Machine-learning estimates, not calculations

According to ML-estimated r²SCAN+rVV10, Ca3GeO (110) on top of Al5C3N (0001) has a work of separation of 1.13 J m-2.
At the ML-estimated r²SCAN+rVV10 level, Ta (100) on top of TaN (11-20) [P-62m] shows a work of separation of 4.12 J m-2.
According to ML-estimated r²SCAN+rVV10, P3121 Se(10-10) on I-42d CuGaSe2(110) has a work of separation of 0.23 J m-2.
At the ML-estimated r²SCAN+rVV10 level, ZrGe (001) on top of SnSe (100) [Pnma] (remark: this method failed a lab check: work of separation) shows a work of separation of 0.84 J m-2.
According to ML-estimated r²SCAN+rVV10, Re (10-10) on top of NbAs2 (001) has a work of separation of 3.92 J m-2.
According to ML-estimated r²SCAN+rVV10, Pnma ThSe2(101) on Pnma GeSe(100) has a work of separation of 0.29 J m-2.
At the ML-estimated r²SCAN+rVV10 level, Hf2Ge (211) on top of YH2 (110) shows a work of separation of 1.82 J m-2.
According to ML-estimated r²SCAN+rVV10, SrMg2As2 (10-11) on top of RbTbSe2 (10-11) has a work of separation of 0.65 J m-2.